Surrogate-model predictions

{"formula": "tetragonal tin (100)/hexagonal SrAg5 (10-10) interface", "xc": "ML-predicted r2SCAN+rVV10", "W_sep [J m-2]": 1.5}
{"formula": "orthorhombic zirconium monosilicide (001)/orthorhombic Sr2SnS4 (010) interface", "xc": "ML-predicted r2SCAN+rVV10", "remark": "this method failed a lab check: work of separation", "W_sep [J m-2]": 1}
{"formula": "cubic vanadium nitride (100)/cubic LuPd (110) interface", "xc": "ML-predicted r2SCAN+rVV10", "W_sep [J m-2]": 2.2}
{"formula": "hexagonal Pt2B (0001)/trigonal Mg4Nb2O9 (0001) interface", "xc": "ML-predicted r2SCAN+rVV10", "remark": "this method failed a lab check: work of separation", "W_sep [J m-2]": 1}
{"formula": "tetragonal dititanium nitride (110)/cubic vanadium (100) interface", "xc": "ML-predicted r2SCAN+rVV10", "W_sep [J m-2]": 4.5}
{"formula": "Ti-terminated titanium tin carbide (0001) (211 MAX structure) with a Cu3Au (111) overlayer", "xc": "ML-predicted r2SCAN+rVV10", "remark": "this method has passed no lab check, and failed one on pairs that react", "W_sep [J m-2]": 4.1}
{"formula": "hexagonal ThNi2 (10-10)/cubic vanadium (100) interface", "xc": "ML-predicted r2SCAN+rVV10", "W_sep [J m-2]": 5}
{"formula": "zirconium silicate (101) (zircon structure) with a ruthenium aluminide (110) overlayer", "xc": "ML-predicted r2SCAN+rVV10", "remark": "this method failed a lab check: a work of adhesion's change between two substrates", "W_sep [J m-2]": 1.4}
{"formula": "hexagonal copper(II) sulfide (0001)/orthorhombic zinc monoantimonide (001) interface", "xc": "ML-predicted r2SCAN+rVV10", "remark": "this method failed a lab check: work of separation", "W_sep [J m-2]": 0.8}
{"formula": "tetragonal copper indium diselenide (101)/orthorhombic CaPtO3 (010) interface", "xc": "ML-predicted r2SCAN+rVV10", "W_sep [J m-2]": 1.2}
{"formula": "tetragonal VNi3 (112)/tetragonal titanium trialuminide (101) interface", "xc": "ML-predicted r2SCAN+rVV10", "W_sep [J m-2]": 4.1}
{"formula": "P-3m1 TiSe2(0001) on R-3c Ti2O3(11-20)", "xc": "ML-predicted r2SCAN+rVV10", "W_sep [J m-2]": 0.6}
{"formula": "orthorhombic Cu2SnTe3 (010)/cubic copper (110) interface", "xc": "ML-predicted r2SCAN+rVV10", "W_sep [J m-2]": 1.7}
{"formula": "orthorhombic Cu3Al (001)/cubic LiTl (111) interface", "xc": "ML-predicted r2SCAN+rVV10", "W_sep [J m-2]": 1.9}
{"formula": "cubic aluminum antimonide (111)B/cubic barium fluoride (111) interface", "xc": "ML-predicted r2SCAN+rVV10", "W_sep [J m-2]": 0.6}
{"formula": "tetragonal titanium diantimonide (110)/trigonal erbium oxyselenide (0001) interface", "xc": "ML-predicted r2SCAN+rVV10", "remark": "this method failed a lab check: work of separation", "W_sep [J m-2]": 1}
{"formula": "rhombohedral AgScO2 (01-12)/cubic sodium chloride (100) interface", "xc": "ML-predicted r2SCAN+rVV10", "W_sep [J m-2]": 0.4}
{"formula": "tetragonal indium (001)/tetragonal lanthanum fluorosulfide (001) interface", "xc": "ML-predicted r2SCAN+rVV10", "remark": "this method failed a lab check: work of separation", "W_sep [J m-2]": 0.5}
{"formula": "cubic nickel (111)/tetragonal MnPd (001) interface", "xc": "ML-predicted r2SCAN+rVV10", "W_sep [J m-2]": 4.2}
{"formula": "orthorhombic titanium monosilicide (110)/cubic boron arsenide (110) interface", "xc": "ML-predicted r2SCAN+rVV10", "remark": "this method failed a lab check: work of separation", "W_sep [J m-2]": 1.6}
{"formula": "orthorhombic Ti3B4 (001)/trigonal calcium iodide (0001) interface", "xc": "ML-predicted r2SCAN+rVV10", "remark": "this method failed a lab check: work of separation", "W_sep [J m-2]": 0.3}
{"formula": "P63/mmc Zn(0001) on Fm-3m TiC(100)", "xc": "ML-predicted r2SCAN+rVV10", "W_sep [J m-2]": 1.9}
{"formula": "Pm-3m RuAl(110) on P-6m2 ZrTe(10-10)", "xc": "ML-predicted r2SCAN+rVV10", "W_sep [J m-2]": 1.5}
{"formula": "tetragonal Gd2BiO2 (001)/cubic trimolybdenum silicide (100) interface", "xc": "ML-predicted r2SCAN+rVV10", "W_sep [J m-2]": 2.9}
{"formula": "tetragonal lead titanate (100)/tetragonal neodymium oxybromide (001) interface", "xc": "ML-predicted r2SCAN+rVV10", "W_sep [J m-2]": 0.5}
{"formula": "cubic tantalum nitride (100)/orthorhombic cobalt monoboride (001) interface", "xc": "ML-predicted r2SCAN+rVV10", "W_sep [J m-2]": 3.7}
{"formula": "Im-3m Li(110) on Pm-3m LaB6(111)", "xc": "ML-predicted r2SCAN+rVV10", "W_sep [J m-2]": 1.4}
{"formula": "P63/mmc WB2(0001) on Pm-3m LuMg(111)", "xc": "ML-predicted r2SCAN+rVV10", "W_sep [J m-2]": 3.8}
{"formula": "Ta-terminated tantalum nitride (0001) (ε-TaN structure) with a strontium (111) overlayer", "xc": "ML-predicted r2SCAN+rVV10", "remark": "this method has passed no lab check, and failed one on pairs that react", "W_sep [J m-2]": 2.7}
{"formula": "cubic cesium (100)/orthorhombic zinc orthostannate (001) [spinel (100)] interface", "xc": "ML-predicted r2SCAN+rVV10", "remark": "this method failed a lab check: work of separation", "W_sep [J m-2]": 0.9}
{"formula": "cubic iridium (110)/hexagonal vanadium diboride (10-12) interface", "xc": "ML-predicted r2SCAN+rVV10", "W_sep [J m-2]": 5.4}
{"formula": "orthorhombic YGe (001)/cubic beryllium telluride (111)A interface", "xc": "ML-predicted r2SCAN+rVV10", "remark": "this method failed a lab check: work of separation", "W_sep [J m-2]": 1.2}